Estimates, from a fitted model

Columns: ML-estimated band gap [eV]; ML-estimated electronic dielectric constant
barium lithium zinc phosphide (BaLi$_2$Zn$_4$P$_4$), 1.39 10
Nd1.8Eu0.2CrO6, 2.30 4.4
Sb$_{2.16}$As$_{0.84}$S$_2$, 1.02 17
Fe$_2$O$_{2.85}$S$_{0.15}$, 1.42 5.6
Fe2S3O8, 3.24 3.1
Ni$_{0.2}$Cu$_{1.83}$Zn$_{1.04}$Ge$_{0.66}$Si$_{0.31}$Se$_4$, 1.51 9
AlSBr$_7$, 2.57 4.0
calcium aluminum silver telluride (CaAl$_2$Ag$_2$Te$_5$), 1.66 7.6
BrMnSe$_2$Bi, 1.30 9
europium barium strontium antimonide (EuBa$_{1.5}$Sr$_{0.5}$Sb$_2$) (P$\bar{3}$m1), 0.82 10
Pm-3m Ag3SBr0.7I0.3, 1.02 6.2
ordered Zn$_{1.5}$Hg$_{0.5}$GaAgSe$_4$, 1.41 7.0
gallium copper sulfide (Ga$_{1.6}$Cu$_{0.64}$S$_{2.36}$), 2.40 6.2
NdMgAsO, 1.99 7.3
CrC$_2$(SN)$_2$, 2.55 4.5
CaSb$_2$MoO$_7$, 3.24 4.1
Fd$\bar{3}$m Te$_{0.05}$C$_{0.95}$, 2.68 5.9
Ge0.4Sn0.6O2, 3.93 3.9
KZnSbS$_3$, 2.30 5.3
Cmcm Sr$_3$MoO$_5$F$_2$, 3.48 3.2
TlNb$_2$PSe$_{10}$, 1.21 8.0
Cd0.9Hg0.1Te, 1.11 7.6
Hg4Sb2Br3, 1.50 7.9
tantalum rhodium selenide (Ta$_{0.0335}$Rh$_{0.6365}$Se$_2$), 0.71 15